Estimated by a model fitted to DFT

- CaCO3 (10−14)/Cu (111) interface: ML-r2SCAN+rVV10 (remark: this method failed a lab check: a work of adhesion's change between two substrates) separation work 0.63 J/m^2
- BaF2 (110) (Fm-3m)/GdGaO3 (001) (Pnma): ML-r2SCAN+rVV10 ideal work of separation (W_sep) 1.1 J/m^2
- YAg (110) (Pm-3m)/Co2MnGe (111) (Fm-3m): ML-r2SCAN+rVV10 ideal work of separation (W_sep) 3.6 J/m^2
- I4/mcm TlInTe2(110) on Fm-3m SrF2(110): ML-r2SCAN+rVV10 ideal work of separation (W_sep) 0.38 J/m^2
- Pm-3m NbIr3(111) on P6/mmm SrAg5(10-10): ML-r2SCAN+rVV10 ideal work of separation (W_sep) 2.69 J/m^2
- BaTiO3 (110) (P4mm)/ScAlN2 (110) (Pmc21) [wurtzite (10-10)]: ML-r2SCAN+rVV10 ideal work of separation (W_sep) 1.44 J/m^2
- LaRh2 (110) (Fd-3m)/Cu (110) (Fm-3m): ML-r2SCAN+rVV10 ideal work of separation (W_sep) 3.24 J/m^2
- LaCuOS (001) (P4/nmm)/NdScO3 (101) (Pnma): ML-r2SCAN+rVV10 ideal work of separation (W_sep) 1.39 J/m^2